Estimates for ideal, clean interfaces

Compound, Functional, Remark, Result
tetragonal tin dioxide (110) covered by stannite Cu2CdSnTe4(101), ML-r²SCAN+rVV10, -, work per unit area to separate the interface into two free surfaces 1.12 J/m²
fluorite-type radium fluoride (111) covered by fluorite-type mercuric fluoride (110), ML-r²SCAN+rVV10, -, work per unit area to separate the interface into two free surfaces 2.22 J/m²
orthorhombic Pt3Ge2(101) covered by hexagonal Sc5Si3(0001), ML-r²SCAN+rVV10, -, work per unit area to separate the interface into two free surfaces 3.67 J/m²
1T-PtTe2(0001) covered by orthorhombic zirconium pentatelluride (010), ML-r²SCAN+rVV10, -, work per unit area to separate the interface into two free surfaces 0.27 J/m²
tetragonal titanium hydride (101) covered by tetragonal dihafnium silicide (101), ML-r²SCAN+rVV10, -, work per unit area to separate the interface into two free surfaces 2.37 J/m²
CsCl-type LiTl(100) covered by tetragonal copper dialuminide (211), ML-r²SCAN+rVV10, -, work per unit area to separate the interface into two free surfaces 1.45 J/m²
cubic indium arsenide (110) covered by hexagonal potassium antimonide (10-10), ML-r²SCAN+rVV10, -, work per unit area to separate the interface into two free surfaces 0.52 J/m²
silver(001)/nickel monosilicide (111) (MnP structure) stack, ML-r²SCAN+rVV10, "this method has passed no lab check, and failed one on pairs that react", reversible work per unit area to separate the interface into two free surfaces 2.18 J/m²
tetragonal bismuth oxyselenide (112) covered by olivine-type beryllium aluminate (100), ML-r²SCAN+rVV10, -, work per unit area to separate the interface into two free surfaces 1.68 J/m²
orthorhombic antimony trisulfide (101) covered by orthorhombic SrSn(111), ML-r²SCAN+rVV10, this method failed a lab check: work of separation, work per unit area to separate the interface into two free surfaces 0.84 J/m²
orthorhombic Y3Ge5(011) covered by fcc palladium(100), ML-r²SCAN+rVV10, -, work per unit area to separate the interface into two free surfaces 3.81 J/m²
antifluorite diiridium phosphide (100) covered by rhombohedral molybdenum diboride (10-14), ML-r²SCAN+rVV10, -, work per unit area to separate the interface into two free surfaces 4.88 J/m²
tetragonal praseodymium oxychloride (001) covered by rhombohedral nickel subsulfide (10-11), ML-r²SCAN+rVV10, this method failed a lab check: work of separation, work per unit area to separate the interface into two free surfaces 0.72 J/m²
tetragonal Rb2CaH4(001) covered by β-Ba2TiO4(001), ML-r²SCAN+rVV10, -, work per unit area to separate the interface into two free surfaces 0.4 J/m²
hexagonal titanium monoselenide (10-10) covered by B2 TiTc(110), ML-r²SCAN+rVV10, -, work per unit area to separate the interface into two free surfaces 2.72 J/m²
cubic iridium(110) covered by hexagonal aluminum diboride (0001), ML-r²SCAN+rVV10, -, work per unit area to separate the interface into two free surfaces 5.85 J/m²
β′-TaRu(101) covered by rutile iridium oxide (100), ML-r²SCAN+rVV10, -, work per unit area to separate the interface into two free surfaces 5.13 J/m²
Pm-3m HfIr3(100) on I4/m Ti5Te4(100), ML-r²SCAN+rVV10, -, work per unit area to separate the interface into two free surfaces 2.76 J/m²
bcc sodium(110) covered by orthorhombic ruthenium diboride (100), ML-r²SCAN+rVV10, -, work per unit area to separate the interface into two free surfaces 1.75 J/m²
Cmcm HfGe2(021) on F-43m ZnTe(110), ML-r²SCAN+rVV10, this method failed a lab check: work of separation, work per unit area to separate the interface into two free surfaces 0.49 J/m²
Fd-3m Si(100) on I-42d CuAlTe2(001), ML-r²SCAN+rVV10, -, work per unit area to separate the interface into two free surfaces 1.39 J/m²
D03 LaMg3(100) covered by tetragonal CuMnAs(001), ML-r²SCAN+rVV10, -, work per unit area to separate the interface into two free surfaces 2.61 J/m²
P-421c Pd4S(100) on P4mm BaTiO3(110), ML-r²SCAN+rVV10, this method failed a lab check: work of separation, work per unit area to separate the interface into two free surfaces 1.25 J/m²
P63/mmc MoTe2(0001) on R-3 MgPSe3(0001), ML-r²SCAN+rVV10, -, work per unit area to separate the interface into two free surfaces 0.3 J/m²
Ru(0001) on Al-ended Ta2AlC(0001) (211 MAX structure), ML-r²SCAN+rVV10, "this method has passed no lab check, and failed one on pairs that react", reversible work per unit area to separate the interface into two free surfaces 4.69 J/m²
cubic cobalt aluminide (110) covered by C49 zirconium disilicide (021), ML-r²SCAN+rVV10, -, work per unit area to separate the interface into two free surfaces 3.38 J/m²
B27-TiB(001) covered by tetragonal trinickel phosphide (110), ML-r²SCAN+rVV10, -, work per unit area to separate the interface into two free surfaces 4.4 J/m²
palmierite-type barium orthovanadate (0001) covered by hexagonal potassium phosphide (10-10), ML-r²SCAN+rVV10, -, work per unit area to separate the interface into two free surfaces 0.81 J/m²
cubic cesium lead fluoride (100) covered by cubic titanium carbide (100), ML-r²SCAN+rVV10, this method failed a lab check: work of separation, work per unit area to separate the interface into two free surfaces 0.81 J/m²
sodium(110)/MgB-terminated magnesium diboride (10−14) (aluminium diboride structure) stack, ML-r²SCAN+rVV10, "this method has passed no lab check, and failed one on pairs that react", reversible work per unit area to separate the interface into two free surfaces 1.06 J/m²
P63/mmc Ti(0001) on Cmcm Gd3NbO7(100), ML-r²SCAN+rVV10, this method failed a lab check: work of separation, work per unit area to separate the interface into two free surfaces 2.73 J/m²
tetragonal pentaniobium trisilicide (100) covered by cubic Mo3Ge(100), ML-r²SCAN+rVV10, -, work per unit area to separate the interface into two free surfaces 4.49 J/m²